Learned estimates of DFT results for known or invented materials (not simulated directly):

We ran ML-HSE06 + spin-orbit coupling on the interface of InxGa1−xAs (x = 0.1875) with InxAl1−xP (x = 0.0625), coherently strained to (001)-oriented GaAs0.75P0.25 (remark: this method failed a lab check) and found that its electron barrier from the first layer into the second is -0.11 eV. When amorphous Te0.75Ge0.15Si0.1 is calculated with ML-r2SCAN+rVV10 (remark: a learned potential made the glass), the density is 5.14 g/cm³. We ran ML-DFT (r2SCAN) on the (110) surface of Ce3BeCrS7 (P2/c) (from the bulk band edges) and found that its ionization energy is 4.53 eV. We ran ML-r2SCAN+rVV10 with HSE06 band edges on a native Se interstitial in orthorhombic Se (Cmce) (remark: further charges may be stable) and found that its transition level above valence band (0/-1) is 0.93 eV.